Estimated by a model fitted to DFT

orthorhombic PdGe(111)/rhombohedral RbNdO2(0001) stack / ML-predicted r²SCAN+rVV10 (remark: this method failed a lab check: work of separation) / ideal work of separation (W_sep) 0.57 J/m²
trigonal CaZn2As2(0001)/t-ZrO2(001) stack / ML-predicted r²SCAN+rVV10 / ideal work of separation (W_sep) 0.84 J/m²